Estimates, from a fitted model

ML-estimated volume per atom [Å³]:
KCo2Se1.8O0.2: 20
TiK4O4 (P-1): 19.1
Na6VO8: 12.8
Hf3Cu4Si2: 15.2
Ca2PbF6 (Immm, No. 71): 14.6
ordered CdSe1.5S4.5: 24
LiSrKF6: 14.1
Ga2Fe2Bi2S9: 22